{"formula": "orthorhombic Pd3Te2(110)/rhombohedral MoS2(0001) interface", "xc": "ML-r²SCAN+rVV10 with HSE06 band edges", "remark": "this method failed a lab check", "electron barrier [eV]": 0.57}
{"formula": "titanium dioxide (TiO2)", "sg": "Pbca, no. 61", "case": "V_Ti center, in the growth regime where the defect forms most readily", "xc": "ML-r²SCAN with HSE06 band edges", "remark": "further charges may be stable", "formation energy with Fermi level in mid gap [eV]": 4.28}
{"formula": "amorphous Zr25.1Sr12.4O62.5", "xc": "ML-r²SCAN+rVV10", "remark": "a learned potential made the glass", "Young's modulus [GPa]": 99}
{"formula": "LaZn2Al2", "sg": "Imm2, no. 44", "xc": "ML-PBEsol with spin–orbit coupling", "phonon-limited resistivity at 300 K [μΩ cm]": 17.6}
{"formula": "MnB14In(010) slab", "sg": "Cmmm, no. 65", "xc": "ML-r²SCAN", "surface energy [J/m2]": 1.50}
{"formula": "Li4RhSbO6", "sg": "C2, no. 5", "xc": "ML-r²SCAN", "electronic permittivity by r2SCAN": 4.15}
{"formula": "In4GeO8", "sg": "C2/m, no. 12", "case": "V_Ge^0 center, germanium-rich environment", "xc": "ML-r²SCAN", "defect formation energy [eV]": 10.67}
{"formula": "Mo(110) on Mg-terminated KMgF3(001)", "xc": "ML-r²SCAN+rVV10", "remark": "this method failed a lab check", "work of separation [J/m²]": 0.60}
{"formula": "Be8HgCd7Ge16N32", "sg": "I-4", "case": "(110) surface", "xc": "ML-r²SCAN", "surface energy [J/m2]": 1.80}
{"formula": "CeRuGe5", "sg": "C2/m, no. 12", "case": "V_Ce^0 center, cerium-rich environment", "xc": "ML-r²SCAN", "defect formation energy [eV]": 3.97}
{"formula": "NbSbO4", "sg": "Pnna, no. 52", "case": "Sb vacancy migration, ion charge: 3, path: the easiest", "xc": "ML-HSE06 on a learned potential's paths", "migration barrier [eV]": 1.63}
{"formula": "Pd7GaGe2(001) slab", "sg": "Pmc2_1, no. 26", "xc": "ML-BEEF-vdW, on RPBE's structures", "adsorption energy of COOH by BEEF-vdW [eV]": -0.48}